Estimated by a model fitted to DFT

Compound & System & Functional & Result \\
\hline
rutile SnO2 & first-neighbour pair formed by one Si atom in place of a host Sn atom and Ni at a site normally held by Sn & surrogate HSE06 & binding energy, neutral complex from neutral partners 0.4 eV \\
diamond & nearest-neighbour configuration of Mn at an interstitial site and substitutional Mg on the C site & ML-estimated HSE06 & pair binding energy for a Fermi level at the valence band's top 2.77 eV \\
silicon & C in place of one Si atom paired with a W atom occupying a Si site & ML-HSE06 & complex binding energy, C_Si(0) + W_Si(+1) → C_Si–W_Si(+1) 0.3 eV \\
bixbyite Y2O3 & interstitial C next to interstitial Cl & surrogate HSE06 & binding energy (positive if they attract) (C_i(+1) + Cl_i(0) → C_i–Cl_i(+1)) 1.48 eV \\